Machine-learning estimates, not calculations

[surrogate HSE06] bixbyite In2O3 [Ia-3], W substitutional on In complexed with Fe in an interstitial position (W(In)–Fe(i)): Eb (energy cost of separating the pair) for neutral defects = 0.28 eV
[ML-HSE06] wurtzite AlN, Cd substitutional on Al complexed with a missing N atom (CdAl–VN): Eb (energy cost of separating the pair) for neutral defects = 5.23 eV
[surrogate HSE06] zinc-blende GaP [F-43m], Na substitutional on Ga complexed with a Si substitutional on P (NaGa–SiP): Eb (energy cost of separating the pair) for Na(Ga)[0] + Si(P)[−] + 2 h⁺ ⇌ (Na(Ga)–Si(P))[+] = 0.98 eV
[ML-predicted HSE06] Cu2O [Pn-3m], interstitial Li next to interstitial Mn: Eb (energy cost of separating the pair) for Li(i)[+] + Mn(i)[0] ⇌ (Li(i)–Mn(i))[+] = 0.28 eV
[surrogate HSE06] monoclinic Hf1 O4 Zr1 [Pc], missing Hf atom complexed with an O self-interstitial (v(Hf)–O(i)), atomically ordered alloy (remark: shallow levels aren't counted): Ec − ε(4−/6−) = 2.56 eV
[ML-HSE06] 4H-SiC [P63mc], F on C's site next to Nb on C's site (remark: shallow levels aren't counted): ε(2+/+) − Ev = 2.05 eV
[ML-HSE06] orthorhombic Hf1 O2 [Pca21], Sc substitutional on Hf complexed with Co in an interstitial position (Sc(Hf)–Co(i)) (remark: shallow levels aren't counted): ε(2−/3−) − Ev = 5.97 eV
[ML-HSE06] zinc-blende CdTe [F-43m], Si on Cd's site next to W on Cd's site: Eb (energy cost of separating the pair) for EF at the VBM = -0.86 eV
[ML-estimated HSE06] θ-Al2O3 [C2/m], vacancy of O next to interstitial Mn: Eb (energy cost of separating the pair) for EF at the VBM = -2.41 eV
[surrogate HSE06] cubic Sc2O3, Al substitutional on Sc complexed with a Sn substitutional on Sc (AlSc–SnSc) (remark: shallow levels aren't counted): Ec − ε(2+/+) = 5.43 eV
[estimated HSE06] wurtzite GaN, Be substitutional on Ga complexed with a Ti substitutional on Ga (BeGa–TiGa): Eb (energy cost of separating the pair) for Be(Ga)[−] + Ti(Ga)[+] ⇌ (Be(Ga)–Ti(Ga))[0] = 0.58 eV
[ML-predicted HSE06] zinc-blende GaAs, W substitutional on Ga complexed with O in an interstitial position (W(Ga)–O(i)): Eb (energy cost of separating the pair) for W(Ga)[3+] + O(i)[0] ⇌ (W(Ga)–O(i))[3+] = 0.1 eV